1. tetragonal Pu4CrBiPbO12 in P4_2nm: ML-r2SCAN+U basal-plane hole effective mass 10.4 m0
2. rhombohedral WTi3(SbO4)6 in R3: ML-DFT (r2SCAN) basal-plane hole effective mass 9.3 m0
3. Ca3CoYO6 in R-3c: ML-r2SCAN+U basal-plane hole effective mass 5.2 m0
4. rhombohedral Ca4GdSb3O13 in R3m: ML-DFT (r2SCAN) basal-plane hole effective mass 2.89 m0
5. rhombohedral NaSrCoWO6 in R3m: ML-r2SCAN+U basal-plane hole effective mass 4.0 m0
6. tetragonal La4Ag4AsP3F4 in P4/nmm: ML-DFT (r2SCAN) basal-plane hole effective mass 0.245 m0
7. Rb2RaMo2O8 in R-3m: ML-DFT (r2SCAN) basal-plane hole effective mass 6.0 m0
8. Cs3Cu3Bi2 in R-3m: ML-r2SCAN+rVV10 basal-plane hole effective mass 1.18 m0